Cu2 Ge1 Mg1 Se4 [No. 31]; ML-r2SCAN meta-GGA; electronic permittivity by r2SCAN 9.0
melt-quenched amorphous Y0.42Si0.32La0.2Zr0.06O1.229N0.307; ML-r2SCAN meta-GGA (remark: a learned potential made the glass); static dielectric constant 17.2
As2 O9 Sr2 Ti1 [No. 9]; ML-r2SCAN meta-GGA (remark: without LO-TO splitting); highest zone-center phonon frequency 928 cm⁻¹
Cs3PdH7 (cesium palladium hydride) [No. 127], (110) facet; ML-r2SCAN meta-GGA; adsorption energy of S by r2SCAN -0.48 eV
Ta3MoNi2B4 (tantalum molybdenum nickel boride) [No. 38]; ML-r2SCAN meta-GGA; predicted band gap 0.00 eV
Pnma SrSnO3(001) on R-3m KDyS2(10-14); ML-r²SCAN+rVV10 with HSE06 band edges (remark: 4f levels left out); valence offset (film less substrate) -2.04 eV
Ba6 Fe2 Hg8 Ni5 V1 [No. 12]; ML-r2SCAN meta-GGA; predicted band gap 0.00 eV
Ag2InAlSe4 [I-4], Fe on In's site; ML-r²SCAN+rVV10 with HSE06 band edges (remark: further charges may be stable); transition level above valence band (0/-1) 1.12 eV
ZrGa2 contact on AlGaN2(0001); ML-r2SCAN meta-GGA; interface energy 1.19 J/m²
Ba1 Fe2 O12 Sr3 Ti2 [No. 123], neutral O vacancy defect (Vac(O)), O-rich; ML-r²SCAN+U; formation energy 0.41 eV
In(101) on K2NiF4-type Sr2TiO4(001); ML-r²SCAN+rVV10 (remark: this method failed a lab check); work of separation 0.76 J/m²
As1 Li2 Na2 Nb3 O12 [No. 146], C-for-As substitution (C(As)); ML-DD-RSH-CAM (remark: further charges may be stable); transition level above valence band (0/-1) 2.53 eV
CsBiMo2O8 [Pccm], (010) surface; ML-r2SCAN meta-GGA; ionization potential 5.44 eV
In6As2Se5S [Cm]; ML-r²SCAN+rVV10; mean electron effective mass 0.129 electron masses
TlDySe2 [R-3m], (10-11) surface, from the bulk band edges; ML-r²SCAN+rVV10 (remark: 4f levels left out); ionization potential 4.45 eV
Li2 O1 S4 Ta10 V1 [No. 12]; ML-r²SCAN+D4; formation energy -0.81 eV per atom